Task: estimate the ML-RPBE result for a CuZn3S4(110) slab [I-42m, #121].
Answer: E_ad of H using RPBE -0.38 eV

Task: estimate the ML-r2SCAN meta-GGA result for a Ni3B/GaN(000-1) Schottky junction.
Answer: interface energy per unit area 1.98 J m⁻²

Q: What does ML-r2SCAN+rVV10 give for a film of tetragonal BiOBr(001) on rhombohedral RbPrSe2(10-11), lattice match 2 (remark: this method failed a lab check)?
A: The ideal work of separation (W_sep) is 0.17 J m⁻².

Task: estimate the ML-r2SCAN meta-GGA result for Sc6MgAl5 [Cmmm, #65].
Answer: plasma frequency ω_p 2.87 eV

Q: What does ML-r2SCAN meta-GGA give for Sc6UO12 [R-3, #148] (remark: without LO-TO splitting)?
A: The maximum zone-center phonon frequency (no LO-TO splitting) is 769 cm⁻¹.

Task: estimate the ML-r2SCAN+rVV10 with HSE06 band edges result for the cubic Li2AgSb(100)/cotunnite-type BaH2(100) interface.
Answer: VBM of Li2AgSb relative to BaH2 3.13 eV

Q: What does an ML model of the study of a defect (r2SCAN, against HSE06's band edges) give for Sm incorporated on the Al sublattice in zinc blende aluminum nitride (remark: further charges may be stable)?
A: The defect formation energy for a midgap Fermi level, minimized over the allowed atomic chemical potentials is 2.97 eV.

Q: What does ML-r2SCAN+rVV10 give for the interface between Sb(0001) and BaO-terminated BaSnO3(001) (remark: this method failed a lab check)?
A: The separation work is 0.35 J m⁻².

Q: What does ML-HSE06 with spin–orbit coupling give for the junction between AlAsSb (Sb content 31.25%) and Al0.625Ga0.375As0.5Sb0.5, (001) orientation, at the in-plane lattice constant of GaSb (remark: this method failed a lab check)?
A: The VBM of AlAs0.6875Sb0.3125 relative to Al0.625Ga0.375As0.5Sb0.5 is -0.19 eV.

Q: What does ML-r2SCAN with HSE06's shift give for amorphous Ta83La11B6 oxynitride with 10% N (remark: a learned potential made the glass; this method failed a lab check)?
A: The estimated Tauc-plot optical bandgap is 4.11 eV.

Task: estimate the ML-r2SCAN meta-GGA result for TaNbSi [Pnma, #62].
Answer: bulk modulus B_0 215 GPa

Task: estimate the ML model of the study of adsorption in HSE06+D4 (starting from r2SCAN+rVV10's structures) result for a Pd2PTe3(0001) slab [P-3m1, #164].
Answer: ΔE_ads of S (HSE06-D4) 0.29 eV

Q: What does ML-r2SCAN+rVV10 give for amorphous Al52La43Si5 oxide (remark: a learned potential made the glass)?
A: The energy of formation from the elements is -3.47 eV/atom.

Task: estimate the ML-r2SCAN meta-GGA result for W2O5Br2 [C2/m, #12] (at 300 K).
Answer: isotopically pure lattice thermal conductivity 4.2 W/mK

Q: What does ML-r2SCAN meta-GGA give for Ta4NbRh [Cmmm, #65]?
A: The bulk modulus B_0 is 222 GPa.

Task: estimate the ML-r2SCAN with HSE06 band edges result for Zr on Y's site in YAlTe3 [Cmc21] (in the growth that favours it most) (remark: further charges may be stable).
Answer: defect formation energy with E_F halfway between the VBM and CBM 0.54 eV